Estimates for ideal, clean interfaces

{"compound": "monoclinic Hf2Te(100)/cubic Ir(100) stack", "method": "ML-predicted r²SCAN+rVV10", "work of separation (WoS) [J m⁻²]": 4.09}
{"compound": "Fm-3m Au(110) on F-43m TiCoSb(110)", "method": "ML-predicted r²SCAN+rVV10", "remark": "this method failed a lab check: work of separation", "work of separation (WoS) [J m⁻²]": 2.65}
{"compound": "C2/m NbAs2(20-1) on P63/mmc Ho(10-11)", "method": "ML-predicted r²SCAN+rVV10", "work of separation (WoS) [J m⁻²]": 3.32}
{"compound": "hexagonal Ru7B3(0001)/rhombohedral Sb(0001) stack", "method": "ML-predicted r²SCAN+rVV10", "work of separation (WoS) [J m⁻²]": 2.74}
{"compound": "P-3m1 ThCu2P2(0001) on P63mc CdS(10-10)", "method": "ML-predicted r²SCAN+rVV10", "work of separation (WoS) [J m⁻²]": 0.94}
{"compound": "Rh(001) on a lithiophosphate-type Li3PO4(010) substrate", "method": "ML-predicted r²SCAN+rVV10", "remark": "this method failed a lab check: a work of adhesion's change between two substrates", "interfacial cleavage energy [J m⁻²]": 0.82}
{"compound": "cubic V3Si(100)/TiSi2(010) (Cmcm) stack", "method": "ML-predicted r²SCAN+rVV10", "work of separation (WoS) [J m⁻²]": 3.84}
{"compound": "cubic Ir3Ge7(100)/cubic NbO(100) stack", "method": "ML-predicted r²SCAN+rVV10", "work of separation (WoS) [J m⁻²]": 3.51}
{"compound": "tetragonal TaP(103)/hexagonal CuS(0001) stack", "method": "ML-predicted r²SCAN+rVV10", "work of separation (WoS) [J m⁻²]": 1.46}
{"compound": "tetragonal Mo5Si3(110)/tetragonal NbP(001) stack", "method": "ML-predicted r²SCAN+rVV10", "work of separation (WoS) [J m⁻²]": 4.64}
{"compound": "Pm-3m LaMg(100) on Cmcm TiSi2(001)", "method": "ML-predicted r²SCAN+rVV10", "work of separation (WoS) [J m⁻²]": 2.3}
{"compound": "orthorhombic FeAl3Si2(110)/TiSi2(010) (Fddd) stack", "method": "ML-predicted r²SCAN+rVV10", "work of separation (WoS) [J m⁻²]": 2.66}
{"compound": "orthorhombic Y3Ge5(010)/tetragonal MoO2(100) stack", "method": "ML-predicted r²SCAN+rVV10", "work of separation (WoS) [J m⁻²]": 1.82}
{"compound": "Fm-3m Au(110) on Cmce CoGe2(111)", "method": "ML-predicted r²SCAN+rVV10", "work of separation (WoS) [J m⁻²]": 2.26}
{"compound": "cubic ThSe(100)/hexagonal Hf5Al3N(10-10) stack", "method": "ML-predicted r²SCAN+rVV10", "work of separation (WoS) [J m⁻²]": 1.74}
{"compound": "P63mc MoN(11-20) on R-3m SnSb2Te4(0001)", "method": "ML-predicted r²SCAN+rVV10", "remark": "this method failed a lab check: work of separation", "work of separation (WoS) [J m⁻²]": 1.35}
{"compound": "monoclinic Nb2O5(001)/orthorhombic BaBr2(101) stack", "method": "ML-predicted r²SCAN+rVV10", "work of separation (WoS) [J m⁻²]": 0.61}
{"compound": "orthorhombic NiGe(001)/cubic LaTe(100) stack", "method": "ML-predicted r²SCAN+rVV10", "work of separation (WoS) [J m⁻²]": 1.62}
{"compound": "trigonal ZrTe2(0001)/cubic Co2FeAl(111) stack", "method": "ML-predicted r²SCAN+rVV10", "work of separation (WoS) [J m⁻²]": 2.18}
{"compound": "cubic HoRh(100)/tetragonal MoO2(100) stack", "method": "ML-predicted r²SCAN+rVV10", "work of separation (WoS) [J m⁻²]": 3.05}
{"compound": "cubic V3Sn(100)/orthorhombic InGaN2(010) [wurtzite (10-10)] stack", "method": "ML-predicted r²SCAN+rVV10", "remark": "this method failed a lab check: work of separation", "work of separation (WoS) [J m⁻²]": 3.03}
{"compound": "cubic NdHg(111)/tetragonal Bi2OS2(001) stack", "method": "ML-predicted r²SCAN+rVV10", "remark": "this method failed a lab check: work of separation", "work of separation (WoS) [J m⁻²]": 1.91}
{"compound": "orthorhombic Cu2SnTe3(010)/cubic ThP(100) stack", "method": "ML-predicted r²SCAN+rVV10", "work of separation (WoS) [J m⁻²]": 0.86}
{"compound": "cubic TiIr3(100)/rhombohedral Ni3S2(01-12) stack", "method": "ML-predicted r²SCAN+rVV10", "work of separation (WoS) [J m⁻²]": 3.83}
{"compound": "I4/mmm TiGa3(001) on I41/amd YSi2(101)", "method": "ML-predicted r²SCAN+rVV10", "work of separation (WoS) [J m⁻²]": 2.28}
{"compound": "cubic Al(111)/trigonal Ti2O(01-11) stack", "method": "ML-predicted r²SCAN+rVV10", "work of separation (WoS) [J m⁻²]": 2.49}
{"compound": "trigonal TiTe2(0001)/tetragonal Ta5Si3(211) stack", "method": "ML-predicted r²SCAN+rVV10", "work of separation (WoS) [J m⁻²]": 1.4}
{"compound": "P-62m TaN(11-20) on Pnma SrCaSi(100)", "method": "ML-predicted r²SCAN+rVV10", "remark": "this method failed a lab check: work of separation", "work of separation (WoS) [J m⁻²]": 1.52}
{"compound": "Pmmn RuB2(001) on P-3m1 BaMg2As2(10-11)", "method": "ML-predicted r²SCAN+rVV10", "remark": "this method failed a lab check: work of separation", "work of separation (WoS) [J m⁻²]": 1.91}
{"compound": "P-6m2 MoP(10-11) on P4/mcc NbTe4(100)", "method": "ML-predicted r²SCAN+rVV10", "work of separation (WoS) [J m⁻²]": 1.39}
{"compound": "hexagonal Hf(0001)/monoclinic HfTe3(001) stack", "method": "ML-predicted r²SCAN+rVV10", "work of separation (WoS) [J m⁻²]": 2.4}
{"compound": "hexagonal CdS(10-10)/orthorhombic SrGd2O4(100) stack", "method": "ML-predicted r²SCAN+rVV10", "work of separation (WoS) [J m⁻²]": 0.64}